Compound; Space group; Method; Remark; Result
TiP bilayer; -; ML-r2SCAN+rVV10; this method failed a lab check; interlayer separation energy 0.421 J m-2
Al₃RhSn₂; Cm, #8; ML-r2SCAN; -; predicted band gap E_g 0.00 eV